Estimated by a model fitted to DFT

crystal & method & remark & result \\
\hline
P-6m2 MoP(0001) on P213 CoSi(111) & surrogate r2SCAN+rVV10 & - & separation work 4.76 J m⁻² \\
Fm-3m ErAs(100) on P-4m2 HgCdTe2(001) [zincblende (100)] & surrogate r2SCAN+rVV10 & this method failed a lab check: work of separation & separation work 0.58 J m⁻² \\
RuAl(110) on Pd2Si(11−21) (Fe2P structure) & surrogate r2SCAN+rVV10 & this method has passed no lab check, and failed one on pairs that react & ideal work of separation (W_sep) 3.61 J m⁻² \\
Ca3SiO(001) (Pnma) with a Rb2S5(001) (P212121) overlayer & surrogate r2SCAN+rVV10 & - & separation work 1.88 J m⁻² \\
Li2AgSb(100) (F-43m) with a Sc3InN(100) (Pm-3m) overlayer & surrogate r2SCAN+rVV10 & this method failed a lab check: work of separation & separation work 1.89 J m⁻² \\
LiZn(100) (Fd-3m) with a HfC(100) (Fm-3m) overlayer & surrogate r2SCAN+rVV10 & - & separation work 1.68 J m⁻² \\
YZn(100) (Pm-3m) with a MgPd(100) (Pm-3m) overlayer & surrogate r2SCAN+rVV10 & - & separation work 3.61 J m⁻² \\
Ba2ZnO3(001) (C2/c) with a ZrTe3(001) (P21/m) overlayer & surrogate r2SCAN+rVV10 & this method failed a lab check: work of separation & separation work 0.46 J m⁻² \\